Approximate values from a learned model for real and hypothetical materials (not simulated directly).

When ferroelectric KH2PO4 is calculated with ML-DFT-r2SCAN, the high-frequency dielectric constant ε_∞ is 2.2.

When HgMn3I4Br4 [Cc, #9] is calculated with ML-DFT-r2SCAN, the estimated band gap E_g is 1.7 eV.

We ran ML-DFT-r2SCAN on CoNiGa3 [Imma, #74] and found that its heat of formation is -0.3 eV per atom.

When MgTe/Hg0.375Cd0.625S0.3125Te0.6875 on CdTe(001) is calculated with ML-HSE06 + spin-orbit coupling (remark: this method failed a lab check), the conduction band offset of Hg0.375Cd0.625S0.3125Te0.6875 with respect to MgTe is -1.6 eV.

We ran ML-DFT-r2SCAN on amorphous As36Ge34S30 (remark: a learned potential made the glass) and found that its DC dielectric constant is 16.

When a HfN (100) contact to ML SnS2 is calculated with ML-r²SCAN+rVV10 with HSE06 band edges (remark: this method failed a lab check), the electron injection barrier is 0.2 eV.

When a (20-21) slab of ScZr2B6 [P6/mmm, #191] is calculated with ML-DFT-r2SCAN, the work function φ is 3.8 eV.

We ran ML-r²SCAN with HSE06 band edges on TiB on α-Ga2O3(0001) (remark: this method failed a lab check) and found that its electron injection barrier is -0.1 eV.

We ran ML-r²SCAN+rVV10 on amorphous Si0.52Sr0.29Ge0.12Mg0.07O1.64 (remark: a learned potential made the glass) and found that its formation energy per atom is -2.9 eV per atom.

We ran ML-DFT-r2SCAN on Ag5Bi5Se4S6 [P4/ncc, #130] and found that its effective mass of a hole (m*_h) is 0.5 m₀.

We ran ML-r²SCAN+rVV10 on a rhombohedral KErS2 (0001)/orthorhombic Ti6Ge5 (010) junction (remark: this method failed a lab check) and found that its work of separation is 0.3 J/m^2.

We ran ML-r²SCAN+rVV10 with HSE06 band edges on SiO2 (001) (I-42d) with a cubic VTc (100) overlayer (remark: this method failed a lab check) and found that its electron injection barrier is 2.9 eV.

When Cd4Se3S [P3_221, #154] is calculated with ML-G0W0 with spin-orbit coupling, the estimated band gap E_g is 1.7 eV.

When an amorphous SiO2–HfO2 dielectric stack incorporating a layer of Mg–P–O with cation fractions of 50% Mg and 50% P is calculated with ML-DFT-r2SCAN (remark: a learned potential made the glass; this method failed a lab check; the HfO2 is largely crystalline), the change in threshold voltage is -0.32 V.

We ran an ML model of a learned potential on amorphous Ga21Sb20Se16Te43 and found that its density ρ is 5.4 g/cm^3.

When amorphous Si0.58Zr0.36B0.06OxNy (N/(N+O) = 0.26) is calculated with ML-DFT-r2SCAN (remark: a learned potential made the glass), the DC dielectric constant is 10.